Estimated by a model fitted to DFT

compound, theory, remark, work of separation [J/m^2]
Ta₂O₅(110) (B-type pentoxide type)/TiAl(101) interface, ML-estimated r2SCAN+rVV10, this method failed a lab check: a work of adhesion's change between two substrates, 1.65
Sr₂NBr(0001) with a TiSe₂(0001) overlayer, ML-estimated r2SCAN+rVV10, this method failed a lab check: work of separation, 0.14